Estimates, from a fitted model

Columns: ML-estimated band gap E_g [eV]; ML-estimated room-temperature thermal conductivity [W m⁻¹ K⁻¹]; ML-estimated volume modulus [GPa]; ML-estimated Young's modulus [GPa]
N5I4 1.94, 2.17, 9, 14
aluminum germanide Al3Ge2 0.82, 8.8, 72, 100
Cd0.06In0.86Te0.14As0.94 0.58, 3.32, 56, 64
CsGeF3 5.20, 0.93, 13, 19
Ga5C3N 1.57, 7.6, 140, 220
HfS0.9Se1.1 1.49, 5.8, 37, 61
C0.9O0.1 2.13, 36.1, 73, 140
AgMn(TeO4)2 2.17, 2.52, 100, 120
zirconium strontium selenide ZrSrSe3 1.23, 0.94, 61, 71
RbTbTe2 2.24, 1.52, 29, 44
dysprosium gallium nitride Dy3GaN4 2.25, 3.71, 160, 200
Sn2ScSbO6 2.61, 3.72, 80, 100
AgMnPSe4 1.93, 0.94, 33, 37
neodymium copper selenide NdCuSe4 1.07, 1.24, 58, 70
ZrS0.55Se1.45 1.24, 5.3, 37, 59
DyBr0.25Cl0.75O (P4/nmm) 5.56, 2.89, 65, 90
lanthanum indium gallium sulfide La2InGaS6 2.14, 1.09, 70, 76
LaZn0.81Cu0.19PO 1.38, 2.19, 90, 120
NaTb2KSe4 2.85, 2.17, 40, 60
CsTaS2O7 4.42, 1.81, 25, 44
LiNiSb3O6 2.76, 1.71, 55, 69
cesium rubidium tin bromide Cs6RbSn3Br19 2.97, 0.50, 11, 14
indium gallium oxide In7Ga3O15 3.28, 10.0, 190, 190
manganese cadmium iodide Mn0.95Cd0.05I2 4.04, 1.37, 19, 24
Ho2Cr0.05S0.95O2 4.15, 6.3, 130, 170
Tl3SbO3 2.12, 0.82, 24, 26
K2Mo3Te2O14 3.23, 1.32, 40, 53
K0.1Na0.9Zn0.93Sb2 0.63, 1.15, 31, 35
SnHgSe3.95S0.05 1.39, 0.62, 27, 34
La3Pr0.1Bi0.9O6 3.30, 1.38, 110, 120
Ga0.26In0.74As0.39Sb0.61 0.27, 3.95, 56, 66
In6Sb0.1P4.9As 1.13, 12.5, 65, 80